Approximate values: calculated results with some random noise added.

With the approximate HSE06 functional, the Eb for neutral defects (positive means attraction) for P on Si's site next to interstitial H in Si2N2O (Cmc21) works out to about 3.3 eV.
With exchange and correlation described by approximate r2SCAN, the work of adhesion Wad for rigid separation for ZrO₂ with a crystalline Hf₃TaC₄ metal gate, with 4.5 interfacial O atoms per nm² (remark: a learned potential made the glass) is about 4.0 J/m2.
The approximate r2SCAN number for the work of adhesion Wad for rigid separation of ZrO₂ with a crystalline HfN metal gate, with 4.5 interfacial O atoms per nm² (remark: a learned potential made the glass) is 6.23 J/m2.
The Eb for neutral defects (positive means attraction) obtained with approximate HSE06 for As on B's site next to C on As's site in cubic BAs (F-43m) (remark: As_B–C_As(0) can rearrange into a lower defect; As_B–C_As can rearrange into a lower defect) is 3.14 eV.
Modelling the In₀.₆₈₇₅Al₀.₂₅Ga₀.₀₆₂₅P/InP₀.₈₇₅As₀.₁₂₅ interface, coherently strained to (001)-oriented InP with approximate HSE06+SOC, one finds that the VBO (In₀.₆₈₇₅Al₀.₂₅Ga₀.₀₆₂₅P relative to InAs₀.₁₂₅P₀.₈₇₅) is -0.4 eV.
With exchange and correlation described by approximate HSE06, the 2D migration barrier in the (0 0 1) plane for the Sn–vacancy pair moving on the Zn sublattice in ZnO (P6₃mc, wurtzite, net charge 0) is 1.18 eV.
The bulk-to-interface segregation energy ΔE_seg (Si₀.₅Ge₀.₅ bulk reference) that approximate r2SCAN assigns to In incorporated on Ge or Si sites at the boundary between the Si₀.₅Ge₀.₅ layer and the underlying Si(111) (0.65×10¹⁴ per cm²) (remark: the alloy is an ordered stand-in) is 0.1 eV.
The bulk-to-interface segregation energy ΔE_seg (GaN bulk reference) for Cd substituting for Al or Ga at the Al₀.₂₅Ga₀.₇₅N/GaN(0001) interface (2.85×10¹⁴ per cm²), according to approximate HSE06, is about -0.02 eV.
If approximate r2SCAN is used for a Σ5(310) tungsten grain boundary with oxygen occupying interstitial position 1, the resulting segregation energy per defect is -3.71 eV.
The approximate r2SCAN+rVV10 with HSE06 band edges data give the VBO (MoSTe relative to PbFI) for PbFI/MoSTe bilayer (remark: this method failed a lab check: barrier for holes) as about 2.37 eV.
